Estimated by a model fitted to DFT

A Ge-on-Ga substitution complexed with an interstitial Be atom in wurtzite GaN was studied in ML-hybrid DFT (HSE06) (remark: shallow levels aren't counted), where its (+/3+) transition level above the valence band equals 2.68 eV.
A B-on-C substitution complexed with a P-on-C substitution in 3C-SiC was studied in ML-hybrid DFT (HSE06) (remark: shallow levels aren't counted), where its (0/+) donor level above the valence band equals 0.43 eV.
Within estimated hybrid DFT (HSE06), a Fe-on-Al substitution complexed with an interstitial H atom in sapphire (Al₂O₃) (remark: shallow levels aren't counted) is found to have a (0/+) donor level above the valence band of 3.22 eV.
Within ML-predicted hybrid DFT (HSE06), substitutional Ag complexed with a vacancy in Si-I (remark: shallow levels aren't counted) is found to have an acceptor ionization energy (−/0) of 0.41 eV.
The Ga vacancy complexed with an interstitial F atom in beta-Ga₂O₃ in C2/m was studied in ML-predicted hybrid DFT (HSE06) (remark: shallow levels aren't counted), where its (2−/0) transition level above the valence band equals 1.99 eV.
Within estimated hybrid DFT (HSE06), an Al-on-Hf substitution complexed with a Cu-on-Zr substitution in ordered Hf₀.₅Zr₀.₅O₂ in Pc (ordered alloy) (remark: shallow levels aren't counted) is found to have a (3−/2−) triple acceptor level above the valence band of 2.12 eV.
A B-on-Hf substitution complexed with a B-on-Hf substitution in monoclinic HfO₂ was studied in ML-predicted hybrid DFT (HSE06) (remark: shallow levels aren't counted), where its (0/+) donor level above the valence band equals 0.92 eV.
Hf on Ca's site next to N on F's site in CaF2 in Fm-3m was studied in surrogate hybrid DFT (HSE06) (remark: shallow levels aren't counted), where its (2−/−) double acceptor level above the valence band equals 9.04 eV.